Values estimated by a neural network for known or invented materials

[ML-HSE06 on a learned potential's paths] ZnIn2HfO6 in R3, migration of the O vacancy, ion charge: -2, path: the easiest: barrier height for migration = 0.95 eV
[ML-r2SCAN+rVV10 on a learned potential's paths] Dy2SnS5 in Pbam, migration of the Sn vacancy, ion charge: 1, path: the easiest: barrier height for migration = 1.37 eV